Surrogate-model predictions

[estimated HSE] alpha-alumina, nitrogen-iron pair (N_{O}–Fe_{Al}) (remark: shallow levels aren't counted): (+2/+3) defect level above the top of the valence band = 0.92 eV
[ML-HSE] HfZrO4 (Pc), Mg on Hf's site next to W on Zr's site, an ordered alloy (remark: shallow levels aren't counted): (+2/+3) defect level above the top of the valence band = 0.48 eV
[surrogate HSE] 4H-SiC (P63mc), P on C's site next to interstitial Na (remark: shallow levels aren't counted): (0/+2) defect level above the top of the valence band = 2.95 eV
[estimated HSE] monoclinic gallium oxide, carbon-carbon pair (C_{O}–C_{Ga}): E_bind (positive if bound) for (C_{Ga}–C_{O})[0] formed from C_{Ga}[+1] + C_{O}[-1] = 2.59 eV
[estimated HSE] monoclinic hafnium oxide, oxygen-tellurium pair (O_{i}–Te_{O}): E_bind (positive if bound) for (Te_{O}–O_{i})[+2] formed from Te_{O}[+2] + O_{i}[0] = 3.03 eV
[ML-predicted HSE] 2H-molybdenum disulfide, vacancy-boron pair (Va_{S}–B_{Mo}): E_bind (positive if bound) for (B_{Mo}–Va_{S})[-2] formed from B_{Mo}[-2] + Va_{S}[0] = 0.97 eV
[surrogate HSE] diamond cubic silicon, chromium-cobalt pair (Cr_{i}–Co_{i}): E_bind (positive if bound) for (Co_{i}–Cr_{i})[+2] formed from Co_{i}[+1] + Cr_{i}[+1] = -0.09 eV
[ML-HSE] rhombohedral lanthanum aluminate, sodium-yttrium pair (Na_{i}–Y_{La}) (remark: shallow levels aren't counted): (+1/+2) defect level above the top of the valence band = 0.05 eV
[estimated HSE] cassiterite (tin dioxide), zirconium-copper pair (Zr_{Sn}–Cu_{Sn}) (remark: shallow levels aren't counted): (-2/-1) defect level below the bottom of the conduction band = 1.22 eV
[ML-predicted HSE] cubic C (carbon) (Fd-3m), interstitial chromium diffusion, diamond-cubic, charge state +1: migration barrier = 2.08 eV
[ML-estimated HSE] tungstenite (tungsten disulfide) (P63/mmc), potassium-copper pair (K_{i}–Cu_{W}) (remark: shallow levels aren't counted): (-1/0) defect level above the top of the valence band = 0.36 eV
[surrogate HSE] wurtzite gallium nitride (P63mc), fluorine-arsenic pair (F_{N}–As_{N}): E_bind (positive if bound) for neutral defects = 0.84 eV
[estimated HSE] tetragonal SrTiO3 (I4/mcm), Cu on Sr's site next to a vacancy of Sr (remark: shallow levels aren't counted): (-2/0) defect level above the top of the valence band = 0.75 eV
[ML-estimated HSE] m-zirconia, lithium-lanthanum pair (Li_{Zr}–La_{Zr}): E_bind (positive if bound) for (La_{Zr}–Li_{Zr})[0] formed from La_{Zr}[-1] + Li_{Zr}[+1] = 1.45 eV
[surrogate HSE] 2H-tungsten diselenide, hydrogen-iron pair (H_{i}–Fe_{i}) (remark: shallow levels aren't counted): (+2/+3) defect level above the top of the valence band = 0.07 eV
[ML-estimated HSE] bixbyite indium oxide (Ia-3), phosphorus-carbon pair (P_{O}–C_{In}): E_bind (positive if bound) for (C_{In}–P_{O})[+4] formed from C_{In}[+1] + P_{O}[+3] = 2.23 eV
[ML-estimated HSE] rutile TiO2 (P42/mnm), Al on Ti's site next to interstitial Be: E_bind (positive if bound) for (Al_{Ti}–Be_{i})[+2] formed from Al_{Ti}[0] + Be_{i}[+2] = 0.24 eV
[ML-predicted HSE] MgO (Fm-3m), Se on O's site next to interstitial N: E_bind (positive if bound) for (Se_{O}–N_{i})[+3] formed from Se_{O}[+1] + N_{i}[+2] = 0.62 eV
[ML-predicted HSE] zinc-blende gallium arsenide, antimony-boron pair (Sb_{Ga}–B_{Ga}): E_bind (positive if bound) for Fermi level at the valence band maximum = 0.01 eV
[surrogate HSE] CaF2 (Fm-3m), Y on Ca's site next to interstitial Cu (remark: shallow levels aren't counted): (+2/+3) defect level above the top of the valence band = 2.8 eV
[surrogate HSE] α-quartz SiO2 (P3221), interstitial C next to interstitial H: E_bind (positive if bound) for Fermi level at the valence band maximum = -1.65 eV
[ML-HSE] monoclinic InGaZnO4 (IGZO) (P2/m), antimony-aluminum pair (Sb_{Zn}–Al_{Zn}), ordered alloy structure: E_bind (positive if bound) for (Al_{Zn}–Sb_{Zn})[+2] formed from Al_{Zn}[+1] + Sb_{Zn}[+1] = -0.26 eV
[estimated r²SCAN] cubic GaSb (gallium antimonide) (F-43m), interstitial manganese diffusion, zinc-blende, charge state +1: migration barrier = 0.32 eV
[estimated HSE] zircon (ZrSiO4), magnesium-lanthanum pair (Mg_{Zr}–La_{Zr}): E_bind (positive if bound) for (La_{Zr}–Mg_{Zr})[-1] formed from La_{Zr}[-1] + Mg_{Zr}[0] = 0.51 eV